Estimated by a model fitted to DFT

Calculations on Zr(0001)/Li$_{2}$O(111) with ML-r²SCAN+rVV10 (remark: this method failed a lab check: a work of adhesion's change between two substrates) yield an interfacial work of separation of 0.89 J m-2. Calculations on Pu2C3-type Y$_{2}$C$_{3}$(100)/δ-UO$_{3}$(100) with ML-r²SCAN+rVV10 (remark: this method failed a lab check: work of separation) yield an interfacial work of separation of 3.04 J m-2. Calculations on cubic LaNi$_{2}$(110)/hcp Os(0001) with ML-r²SCAN+rVV10 yield an interfacial work of separation of 4 J m-2. Calculations on C2/m BaBiO3(10-1) on F-43m TiPtGe(110) with ML-r²SCAN+rVV10 yield an interfacial work of separation of 3.52 J m-2. With ML-r²SCAN+rVV10, we obtain for fcc Cu(110)/cubic Fe(111) an interfacial work of separation of 4.02 J m-2. Calculations on tetragonal V$_{5}$Si$_{3}$(100)/trirutile MgTa$_{2}$O$_{6}$(100) with ML-r²SCAN+rVV10 (remark: this method failed a lab check: work of separation) yield an interfacial work of separation of 2.16 J m-2. Calculations on cubic Ir$_{3}$Ge$_{7}$(110)/orthorhombic YF$_{3}$(010) with ML-r²SCAN+rVV10 (remark: this method failed a lab check: work of separation) yield an interfacial work of separation of 0.52 J m-2. Calculations on Cmcm NbB(001) on Pnma Mg2SiO4(100) with ML-r²SCAN+rVV10 (remark: this method failed a lab check: work of separation) yield an interfacial work of separation of 1.55 J m-2.